Formula & Theory & Remark & ε(0) \\
\hline
melt-quenched amorphous SnO2-ZrO2-In2O3-Al2O3 (25.4 mol% ZrO2, 12.7 mol% In2O3 and 2.9 mol% Al2O3, balance SnO2) & ML-r2SCAN & a learned potential made the glass & 16.1 \\
amorphous Fe85Y15 oxynitride with 75% N & ML-r2SCAN & a learned potential made the glass & 18.4 \\
melt-quenched amorphous S68Se16Ge14Te2 & ML-r2SCAN & a learned potential made the glass & 5.80 \\
melt-quenched amorphous Y2O3/ZrO2-doped HfO2 (11.7 mol% Y2O3 and 4.5 mol% ZrO2) & ML-r2SCAN & a learned potential made the glass & 19.5 \\
a-AlON (46.8 at.% Al, 19.1 at.% O and 34 at.% N) & ML-r2SCAN & a learned potential made the glass & 9.8 \\
melt-quenched amorphous Si0.48C0.24H0.28 (2.078 g/cc) & ML-r2SCAN & a learned potential made the glass & 10.1 \\
melt-quenched amorphous SrO-doped SiO2 (4 mol% SrO) & ML-r2SCAN & a learned potential made the glass & 4.27 \\
melt-quenched amorphous SiO2-MgO-Y2O3 (22 mol% MgO and 4.7 mol% Y2O3, balance SiO2) & ML-r2SCAN & a learned potential made the glass & 6.10 \\